Estimates, from a fitted model

Columns: ML-estimated stiffness coefficient C11 [GPa]; ML-estimated coefficient of thermal conductivity [W/(m K)]; ML-estimated melting temperature [K]; ML-estimated linear thermal expansion coefficient [10⁻⁶/K]
RbRuBr₃Cl = 22.3 0.74 600 32.4
Co3ClF12 = 62 1.63 570 22.1
La₀.₄Y₀.₆VO₄ = 203 6.1 1900 4.7
Pb₃CaTa₂O₉ = 138 1.27 1600 7.9
Zn₀.₀₅Co₀.₉₅F₂ (P4₂/mnm) = 125 4.49 1300 11.6
CaFeNi₄ = 170 27.7 1400 12.6
Ni1.26Al0.74O3 = 272 6.7 1700 8.7
MgSiS₃ = 118 2.91 1200 11.5